Surrogate-model predictions

1. tetragonal PbTiO₃ (210)/cubic LiBr (100) junction: ML-estimated r2SCAN+rVV10 interface separation energy 0.92 J/m^2
2. 413 MAX phase AlTi₄N₃ (0001)/cubic ZrC (100) junction: ML-estimated r2SCAN+rVV10 interface separation energy 3.73 J/m^2
3. Ag (001) in contact with Li₂O (110): ML-estimated r2SCAN+rVV10 (remark: this method failed a lab check: a work of adhesion's change between two substrates) work of interfacial separation per unit area 0.81 J/m^2
4. hexagonal FeSn (101̄0)/fcc Pt (110) junction: ML-estimated r2SCAN+rVV10 interface separation energy 3.76 J/m^2